Estimated by a model fitted to DFT

| formula | space group | case | functional | pairing energy (Fermi level at the conduction band minimum, positive if bound) [eV] |
|---|---|---|---|---|
| monoclinic HfO2 | P21/c | interstitial Co next to interstitial H | estimated HSE06 | 0.17 |